Machine-learning estimates for possibly hypothetical materials (not calculations):

TiNbZn₂O₉Cl (space group P4/n); ML-r2SCAN+U+rVV10; shear modulus μ 27.5 GPa
LiCa₂O₄ (space group C2/m); ML-r2SCAN; shear modulus μ 41.2 GPa
K₂In₃As₃Se₆ (space group P3̄m1); ML-r2SCAN+rVV10; shear modulus μ 17.4 GPa
TiV5Mn6 (space group Cmmm); ML-r2SCAN; shear modulus μ 74 GPa
Sc3IrS6 (space group Fdd2); ML-r2SCAN+rVV10; shear modulus μ 41.6 GPa
Zr2GeH3 (space group Pmmn); ML-r2SCAN; shear modulus μ 67 GPa
Zr₃Au (space group Cmcm); ML-r2SCAN; shear modulus μ 37.0 GPa
Sr₈MnFe₇O₂₄ (space group Pm3̄m); ML-r2SCAN+U; shear modulus μ 105 GPa
La₉Cu₄Ir₆Rh₅ (space group Immm); ML-r2SCAN; shear modulus μ 30.1 GPa
SmYZr₂S₂O₅ (space group P2₁); ML-r2SCAN; shear modulus μ 67 GPa
SrCu₄O₅ (space group Pmmn); ML-r2SCAN+U+rVV10; shear modulus μ 37.3 GPa
Co₃Ni₃Pt (space group P6₃/m); ML-r2SCAN+D4; shear modulus μ 93 GPa